Machine-learned estimates follow: all values approximate what the named method would give, and none is a calculation or measurement. Some random noise has been added.

ML-predicted DFT-r2SCAN relaxed separation work for a layer of molybdenum(110) on a substrate of dimolybdenum carbide (101) with B at a dose of 1.3e15 cm^-2 sandwiched between them (remark: not checked against measurements): 4.4 J/m2.
System: ruthenium(0001) in contact with barium sulfate (100) across an interface containing H at a coverage of 0.46 ML (remark: this method failed a lab check: a work of adhesion's change between two substrates); functional: ML-predicted r2SCAN+rVV10; work of separation (relaxed, with the impurity staying on whichever surface gives the lower energy): about 0.5 J/m2.
What does ML-predicted r2SCAN+rVV10 give for the work of separation (relaxed, with the impurity staying on whichever surface gives the lower energy) of the ruthenium(0001)-on-α-cristobalite-type silica(101) interface carrying C at 0.50 monolayer coverage (remark: this method failed a lab check: a work of adhesion's change between two substrates)? about 0.5 J/m2.
According to ML-predicted DFT-r2SCAN, the relaxed work of separation (impurity left on the energetically preferred surface) for the copper(111)/molybdenum trioxide (100) stack with N at an areal density of 4.6 nm^-2 between the layers (remark: not checked against measurements) equals about 0.6 J/m2.
For the niobium(110)/N-terminated ditantalum nitride ($\bar{1}$2$\bar{1}$1) interface after the addition of 0.92 ML of Cl (remark: not checked against measurements), the relaxed work of separation (impurity left on the energetically preferred surface) at the ML-predicted DFT-r2SCAN level of theory is 1.0 J/m2.
The relaxed interfacial work of separation obtained with ML-predicted r2SCAN+rVV10 for the bismuth(0001)/MoN-terminated molybdenum mononitride (11$\bar{2}$0) junction incorporating a sheet density of 7.2e14 C atoms per cm² (remark: this method has passed no lab check, and failed one on pairs that react) is 0.75 J/m2.
At the ML-predicted DFT-r2SCAN level, the relaxed separation energy per unit area for the niobium(110)/magnesium titanate (10$\bar{1}$4) stack with 4.0e14 atoms/cm² of C between the layers (remark: not checked against measurements) is 1.5 J/m2.
Using ML-predicted r2SCAN+rVV10, we find that the relaxed interfacial work of separation for the iridium(111)-on-osmium dioxide (110) interface carrying 6.6 atoms of B per square nanometre (remark: this method has passed no lab check, and failed one on pairs that react) is about 3.4 J/m2.
Within ML-predicted DFT-r2SCAN, the interfacial work of separation (both surfaces relaxed, impurity retained by the one that binds it more strongly) for a film of copper(111) on nickel germanide (011) with 1.3e15 F atoms per square centimetre at the interface (remark: not checked against measurements) comes to about 1.1 J/m2.
Within ML-predicted DFT-r2SCAN, the work of separation for thallium(0001) bonded to β-gallia-type gallium oxide (100) with N at a coverage of 1.29 ML in between (remark: not checked against measurements) comes to about 0.1 J/m2.
The predicted relaxed interfacial work of separation for the tin(100)/hafnium monosilicide (210) junction incorporating 8.5 atoms of N per square nanometre (remark: not checked against measurements), using ML-predicted DFT-r2SCAN, is 0.7 J/m2.
